Estimated by a model fitted to DFT

Compound, Functional, Remark, Result
rhombohedral Ti₂O₃ (11-20)/cubic RuAl (100), surrogate r2SCAN+rVV10, -, work of interfacial separation 3.59 J m⁻²
orthorhombic BaGeO₃ (001)/cubic CsBr (110), surrogate r2SCAN+rVV10, -, work of interfacial separation 0.38 J m⁻²
Rh (111) deposited on SnO₂ (110), surrogate r2SCAN+rVV10, this method failed a lab check: a work of adhesion's change between two substrates, work of separation (WoS) 1.84 J m⁻²
cubic LuRh₂ (100)/orthorhombic MgTi₂O₅ (110), surrogate r2SCAN+rVV10, this method failed a lab check: work of separation, work of interfacial separation 2.21 J m⁻²
R-3m Y2C(0001) on Im-3m Ta(110), surrogate r2SCAN+rVV10, -, work of interfacial separation 2.85 J m⁻²
Na(110) on Y-ended YB2(11−21) (aluminium diboride structure), surrogate r2SCAN+rVV10, "this method has passed no lab check, and failed one on pairs that react", work of separation (WoS) 0.79 J m⁻²
orthorhombic ScGe (001)/tetragonal BaTe₃ (100), surrogate r2SCAN+rVV10, this method failed a lab check: work of separation, work of interfacial separation 1.56 J m⁻²
CuAu (101) deposited on Mo₂N (001), surrogate r2SCAN+rVV10, "this method has passed no lab check, and failed one on pairs that react", work of separation (WoS) 2.79 J m⁻²
tetragonal BaTe₂ (112)/cubic TbN (100), surrogate r2SCAN+rVV10, -, work of interfacial separation 0.68 J m⁻²
trigonal CaZn₂As₂ (10-11)/cubic Cu₃VS₄ (110), surrogate r2SCAN+rVV10, -, work of interfacial separation 0.86 J m⁻²
monoclinic Nb₂Se (001)/cubic V₃Sn (100), surrogate r2SCAN+rVV10, -, work of interfacial separation 1.93 J m⁻²
cubic CoSi₂ (110)/orthorhombic LaRhO₃ (100), surrogate r2SCAN+rVV10, this method failed a lab check: work of separation, work of interfacial separation 3.78 J m⁻²